Approximate values: calculated results with some random noise added.

Going by approximate HSE, the metastable transition level below conduction band (-2/-3) for the point defect N(i) in wurtzite aluminum nitride should be about 1.52 eV.
This section concerns the Mg(Hf)–N(O) complex in polar orthorhombic hafnia (Pca2_1) (remark: the host may rearrange around Mg_Hf–N_O(0)), whose metastable transition level below conduction band (+1/0) in approximate HSE is 4.00 eV.
For the C(O)–W(Hf) complex in baddeleyite-type hafnia (remark: C_O–W_Hf can rearrange into a lower defect), we find the approximate HSE metastable transition level below conduction band (+2/+1) to be 3.40 eV.
If you need the metastable transition level below conduction band (+3/+2) for the V(O)–H(i) complex in bixbyite indium(III) oxide, approximate HSE gives 0.5 eV.
Applied to the Mg(Cu)–Na(Cu) complex in copper(I) oxide (Pn-3m) (remark: the host may rearrange around Mg_Cu–Na_Cu(0)), approximate HSE gives the metastable transition level below conduction band (+1/0) as about 0.34 eV.
The approximate HSE prediction for the metastable transition level below conduction band (-3/-4) of the Ge(Zr)–V(Zr) complex in monoclinic zirconium dioxide (remark: Ge_Zr–v_Zr(-4) may not be converged) is about 3.3 eV.
Evaluating the metastable transition level below conduction band (+1/0) for P on N's site next to P on N's site in wurtzite GaN (P63mc) with approximate HSE gives 2.36 eV.
Estimated metastable transition level below conduction band (-2/-3) for Sr on Hf's site next to Ta on Hf's site in HfO2 (Pca21) (approximate HSE): about 0.9 eV.
